Machine-learning estimates, not calculations

wurtzite GaN (space group P63mc), interstitial Ni next to interstitial vanadium (V, which isn't a vacancy) by estimated HSE06 hybrid DFT -> complex binding energy (> 0 is attractive) for ($\mathrm{Ni_{i}}$-$\mathrm{vanadium_{i}}$)$^{•••}$ formed from $\mathrm{Ni_{i}}^{•}$ + $\mathrm{vanadium_{i}}^{••}$ -0.26 eV